Machine-learning estimates, not calculations

Q: What does estimated r²SCAN+rVV10 give for Na(110) on N-ended Ti3AlN(001) (antiperovskite structure) (remark: this method has passed no lab check, and failed one on pairs that react)?
A: The W_sep is 0.84 J m-2.

Task: estimate the estimated r²SCAN+rVV10 result for Fm-3m LaMg3(100) on C2/m NbTe2(20-1).
Answer: W_sep 1.47 J m-2

Task: estimate the estimated r²SCAN+rVV10 result for Sr₂GeSe₄(100)/InP(110).
Answer: W_sep 0.75 J m-2

Task: estimate the estimated r²SCAN+rVV10 result for Cr(110) on LaInO3(010) (orthorhombic perovskite structure) (remark: this method failed a lab check: a work of adhesion's change between two substrates).
Answer: W_sep 3.03 J m-2

Q: What does estimated r²SCAN+rVV10 give for PrMg₂(110)/CuInTe₂(110) (remark: this method failed a lab check: work of separation)?
A: The W_sep is 1.87 J m-2.

Q: What does estimated r²SCAN+rVV10 give for Ti₃O(101̄1)/NiSi(001)?
A: The W_sep is 4.27 J m-2.

Task: estimate the estimated r²SCAN+rVV10 result for HfN(100)/tetragonal YSi₂(001).
Answer: W_sep 2.04 J m-2

Task: estimate the estimated r²SCAN+rVV10 result for CuAl(101̄)/Cu₂ZnGeS₄(110) (remark: this method failed a lab check: work of separation).
Answer: W_sep 1.21 J m-2

Task: estimate the estimated r²SCAN+rVV10 result for P4/nmm PaAs2(001) on Fm-3m LaSe(100).
Answer: W_sep 1.14 J m-2

Task: estimate the estimated r²SCAN+rVV10 result for P4132 Ta3Al2C(110) on Pm-3m Ca3SnO(110) (remark: this method failed a lab check: work of separation).
Answer: W_sep 1.94 J m-2

Task: estimate the estimated r²SCAN+rVV10 result for Ta₂B(001)/YB₂(112̄0).
Answer: W_sep 3.53 J m-2

Task: estimate the estimated r²SCAN+rVV10 result for R-3 CrBr3(0001) on F-43m SiC(111)B.
Answer: W_sep 0.72 J m-2

Q: What does estimated r²SCAN+rVV10 give for P6/mmm NbB2(11-20) on Fm-3m NbN(100)?
A: The W_sep is 2.63 J m-2.

Q: What does estimated r²SCAN+rVV10 give for Ti₃O(101̄0)/Ti₃Se₄(101̄0)?
A: The W_sep is 2.11 J m-2.

Task: estimate the estimated r²SCAN+rVV10 result for bcc W(100)/NdMg₂(100).
Answer: W_sep 3.51 J m-2

Task: estimate the estimated r²SCAN+rVV10 result for Pbcn Mo2C(111) on I41/a CaWO4(101) (remark: this method failed a lab check: work of separation).
Answer: W_sep 1.35 J m-2